Surrogate-model predictions

{"formula": "C2/c BiVO4 (010) covered by P4/nmm ZrSiS (001)", "xc": "estimated r2SCAN+rVV10", "remark": "this method failed a lab check: work of separation", "ideal work of separation (W_sep) [J m⁻²]": 1.11}